formula	symmetry	theory	heat of formation [eV/atom]
MgPd6Sb	Fm-3m	ML-r2SCAN	-0.4
VHf3Si2	Pmma	ML-r2SCAN	-0.7
AlZnTe17Mo9	R3m, #160	ML-HSE06	-0.3
Ag2CdSiSe4	I-42m, #121	ML-HSE06+D3	-0.4
Cd8H4CuN4NiS4	P4_2/mmc, #131	ML-r²SCAN+rVV10	-0.3
TiCu6Si6Ag2	C2/m	ML-r2SCAN	0.0
Mg4Cd12In4Se15S7	P1, #1	ML-r²SCAN+rVV10	-0.9
ZnInAl2As3Se	Pm	ML-HSE06	-0.6
Ti9TeSe17	P3m1, #156	ML-r2SCAN	-1.3
Sc2GaN3	Cmc2_1, #36	ML-r2SCAN	-1.5
LaCeTiMg2	Cmcm, #63	ML-PBEsol	0.1
SrYHf4N7	P6_3mc, #186	ML-r²SCAN+rVV10	-1.9
Be21Si7P2RhW14	P6_3/mmc, #194	ML-r2SCAN	-0.2
LaPtBN	P4/nmm	ML-r2SCAN	-1.3
Sb4Sc7As6	Im-3m	ML-PBEsol	-1.0
Mg2ScTaO6	Pnc2, #30	ML-r2SCAN	-3.3
PdAgAu4	P-1	ML-r2SCAN	-0.1
Hf5Zr3Ti10N10O5	P-3m1, #164	ML-PBEsol	-2.1
Zn3CrSe6	R-3, #148	ML-r²SCAN+rVV10	-0.6
La4IrAl	F-43m, #216	ML-r2SCAN	-0.5
Tl2FeS3	Cmcm	ML-r²SCAN+rVV10	-0.5
MgZrIr2	P4/mmm	ML-r2SCAN	-0.8
RbGeH3	I4/mmm, #139	ML-r²SCAN+rVV10	-0.2
Sc16RhAl47	I4/mmm, #139	ML-r2SCAN	-0.5